Output of a DFT surrogate (not calculations).

Ca$_5$Nb$_4$O$_{15}$ [P-3m1, No. 164], O vacancy migration, ion charge: -2, path: the easiest / ML-r2SCAN on a learned potential's paths / migration energy ΔE$_m$ 0.80 eV